Estimated by a model fitted to DFT

Crystal & Symmetry & Case & Functional & Remark & Result \\
\hline
monoclinic HfO₂ & P2₁/c & Be–Nb complex (Beᵢ–Nb_{Hf}) & ML-estimated HSE06 & shallow levels aren't counted & (2-/1-) thermodynamic transition level above the valence band edge 5.61 eV \\
4H-SiC & - & O–Al complex (OC–AlC) & ML-estimated HSE06 & shallow levels aren't counted & acceptor ionization energy (1-/0) 2.48 eV \\
monoclinic ZrO2 & P21/c & Ba on Zr's site next to interstitial N & estimated HSE06 & shallow levels aren't counted & (1+/2+) thermodynamic transition level above the valence band edge 1.05 eV \\
wurtzite AlN & P63mc & Li on Al's site next to a vacancy of Al & surrogate HSE06 & shallow levels aren't counted & (4-/3-) thermodynamic transition level above the valence band edge 3.18 eV \\